Surrogate-model predictions

Within ML-predicted r²SCAN+rVV10, Fm-3m Co2MnSi(211) on I4/mmm La2BiO2(103) is found to have a work of separation of 1.84 J/m².
tetragonal TlAlF4(001) with a tetragonal ZrO2(001) overlayer was studied in ML-predicted r²SCAN+rVV10, where its work of separation equals 0.35 J/m².
Ga(010) on V-terminated VB2(0001) (aluminium diboride structure) was studied in ML-predicted r²SCAN+rVV10 (remark: this method has passed no lab check, and failed one on pairs that react), where its work of separation equals 3.99 J/m².
cubic PbTe(110) with a tetragonal Ti5Si4(101) overlayer was studied in ML-predicted r²SCAN+rVV10 (remark: this method failed a lab check: work of separation), where its work of separation equals 1.49 J/m².
Within ML-predicted r²SCAN+rVV10, hexagonal GaS(0001) with a cubic ZnTe(100) overlayer is found to have a work of separation of 0.23 J/m².
P2/c InTaO4(010) on Pnma Ca2Si(001) was studied in ML-predicted r²SCAN+rVV10, where its work of separation equals 1.84 J/m².
Pm-3m YbHg(110) on I4/mmm Ca4Bi2O(001) was studied in ML-predicted r²SCAN+rVV10 (remark: this method failed a lab check: work of separation), where its work of separation equals 0.94 J/m².
Within ML-predicted r²SCAN+rVV10, cubic GaSb(110) with a hexagonal InN(11-20) overlayer is found to have a work of separation of 1.36 J/m².
Within ML-predicted r²SCAN+rVV10, cubic LaP(100) with a cubic Ni(111) overlayer (remark: this method failed a lab check: work of separation) is found to have a work of separation of 2.51 J/m².
Within ML-predicted r²SCAN+rVV10, Al(111) on Sn-ended Zr2SnC(0001) (211 MAX structure) (remark: this method has passed no lab check, and failed one on pairs that react) is found to have a work of separation of 1.84 J/m².
Pm-3m MgPd(111) on I4/mmm WSi2(001) was studied in ML-predicted r²SCAN+rVV10, where its work of separation equals 3.4 J/m².
Bi(0001) on TiN(110) (rock salt structure) was studied in ML-predicted r²SCAN+rVV10 (remark: this method has passed no lab check, and failed one on pairs that react), where its work of separation equals 1.02 J/m².
monoclinic BiSe2(100) with a cubic BaSnO3(100) overlayer was studied in ML-predicted r²SCAN+rVV10, where its work of separation equals 1.05 J/m².
cubic Pd3Sn(111) with a cubic ThTe(110) overlayer was studied in ML-predicted r²SCAN+rVV10, where its work of separation equals 2.35 J/m².
Within ML-predicted r²SCAN+rVV10, C2/m TiO(201) on F-43m GaAs(110) (remark: this method failed a lab check: work of separation) is found to have a work of separation of 1.61 J/m².
cubic PrPt2(110) with a cubic YB12(110) overlayer was studied in ML-predicted r²SCAN+rVV10, where its work of separation equals 4.04 J/m².